Neural-network predictions for real and hypothetical materials (not simulated directly)

monoclinic CoLiGe2 (C2/m), (001) surface plane by ML-RPBE -> adsorption energy of OOH by RPBE 2.83 eV
elemental bismuth-II, isolated La impurity by ML-r2SCAN+rVV10 -> heat of solution from its element -1.79 eV
triclinic CaAlFe2CoSi2Rh (P1), (001) surface plane by ML-DFT (r2SCAN) -> surface energy 1.49 J/m²
TiSi2 (P6422), Si and Ti on each other's sites, charge: 0 by ML-DFT (r2SCAN) -> energy to exchange two nearby atoms 3.98 eV
a-Al-Si-Y-O-N (cation ratio Al:Si:Y = 37:32:31, N/(N+O) = 0.25) by ML-hybrid DFT (HSE06) (remark: a learned potential made the glass) -> predicted gap with tail states 4.38 eV
rhombohedral tetraboron carbide (B4C) (R-3m), Pt on the C site by ML-r2SCAN with HSE06 band edges (remark: further charges may be stable) -> transition level above valence band (0/-1) 2.07 eV
Pd2Si/InGaP2(110) interface by ML-DFT (r2SCAN) -> interface energy 0.89 J/m²
cubic Sr4B2Se (Fd-3m), one boron and one selenium atom with their lattice sites swapped, charge: 0 by ML-r2SCAN+rVV10 -> energy to exchange two nearby atoms 2.87 eV
Na0.5K0.5NbO3/Pb0.5Ba0.5SnO3 heterojunction, strained to PbHfO3 (001) by an ML model of a dielectric-dependent hybrid+SOC (remark: this method failed a lab check) -> hole barrier from the first layer into the second 0.33 eV
amorphous Al17Ga11Te60Se12 by ML-r2SCAN+rVV10 (remark: a learned potential made the glass) -> density 5.02 g/cm³
triclinic Sc4Sn3O12 (P1), one scandium and one tin atom with their lattice sites swapped, charge: 0 by ML-DFT (r2SCAN) -> energy to exchange two nearby atoms 0.26 eV
monoclinic Ba2NiTeO6 (C2/m) by ML-r2SCAN+U and HSE06 -> electronic permittivity 3.93
rhombohedral LaGaTe2 (R-3m) by ML-r2SCAN+rVV10 -> shear modulus 20.2 GPa
a-Si0.61Zn0.23B0.16Ox by ML-DFT (r2SCAN) (remark: a learned potential made the glass) -> static dielectric constant 5.10
SnTiS3 (Pnma) by ML-hybrid DFT (HSE06) -> predicted band gap 0.78 eV
face-centered cubic barium metal, isolated S impurity by ML-DFT (r2SCAN) -> heat of solution from its element -2.77 eV